Rough figures, taken from calculations and perturbed at random.

Evaluating the transition level above valence band (0/-1) for F on O's site next to a vacancy of Hf in monoclinic HfO2 (P21/c) (remark: the host may rearrange around F_O–v_Hf(0); the host may rearrange around F_O–v_Hf(-1)) with approximate PBE0 gives 2.23 eV.
Next is an atom of boron inserted among 3 Ti and 5 Ge neighbours in a void of the amorphous Ti0.50Ge0.50 contact film on Ge (sample no. 2, site no. 1), where approximate r2SCAN (Ansatz, unrelaxed) puts the segregation energy from the bulk at -0.79 eV.
The approximate r2SCAN result for the transition level above valence band (+1/0) of a substitutional Hf impurity at the Zr site next to a substitutional Ta impurity at the Zr site in monoclinic ZrO2 is about 4.3 eV.
Note on 1L-Bi2Te2Se/1L-HfNBr (remark: this method failed a lab check: barrier for holes): hole barrier from the lower sheet into the upper with approximate r2SCAN+rVV10 with HSE06 band edges is -1.1 eV.
In this work, the valence offset (film less substrate) for rhombohedral MgCN2(01-12) with a trigonal Pr2O2S(01-11) overlayer (remark: 4f levels left out) at the approximate r2SCAN+rVV10 with HSE06 band edges level is 0.80 eV.
Turning to a Mo Σ3(111) grain boundary with a vacancy at the tight site, the approximate r2SCAN (VASP, on a learned potential's structure, cutoff ev: 450, mesh ang: 32, semicore: True) segregation energy per defect amounts to about -3.01 eV.
In approximate HSE06, the binding energy (positive if they attract) (between neutral defects) associated with a substitutional N impurity at the O site next to a substitutional Y impurity at the Hf site in tetragonal HfSiO4 (I41/amd, No. 141) is 1.7 eV.
Within the approximate r2SCAN+rVV10 approximation, the work of separation for cubic GaAs(111)B covered by hexagonal V2AlC(0001) (remark: this method failed a lab check: work of separation) takes the value 3.55 J/m².
In the approximate HSE06 description of Cl migration by the vacancy mechanism in ZnS (F-43m, zinc-blende, on S's site, paired with a vacancy of S, charge +3) (remark: The guest and the vacancy have formal charges of one sign, so they may repel, and be kept together only by the definition), the migration barrier (in all three dimensions) is about 1.30 eV.
The value we adopt for the approximate r2SCAN lowest energy found relative to the nearest pair (charge -2, 4.37 Å apart) of a substitutional C impurity at the N site next to a substitutional C impurity at the N site in AlN is -0.3 eV.
The short answer is that the approximate HSE06 segregation energy (from the interior of In0.5Al0.5As) for substitutional P on the As site at the In0.5Al0.5As/In0.5Ga0.5As(001) interface (1.44×10¹⁴ atoms/cm²) is about 0.1 eV.
The approximate r2SCAN data give the unrelaxed work of separation for Ni3Co/a-SiO2 (remark: a learned potential made the glass) as 1.1 J/m².
For a substitutional Si impurity at the Al site next to an As vacancy defect in AlAs (remark: Si_Al–v_As can rearrange into a lower defect), the metastable transition level below conduction band (+2/+1) at the approximate HSE06 level of theory is about 1.08 eV.
Result for Pb in place of Si at the interface of GaP on Si(001) (1.69×10¹⁴ per cm²), approximate r2SCAN level, segregation energy (from the interior of Si): about -0.09 eV.
The approximate HSE06 prediction for the metastable transition level below conduction band (0/-1) of a substitutional N impurity at the O site next to an Al vacancy defect in theta-Al2O3 (remark: N_O–v_Al can rearrange into a lower defect) is about 3.67 eV.
